Output of a DFT surrogate for real and hypothetical materials (not first-principles results).

ML-DFT (r2SCAN) gives the (0001) surface of Ta2GaC (P63/mmc) a r²SCAN ΔE_ads(F) of -2.39 eV.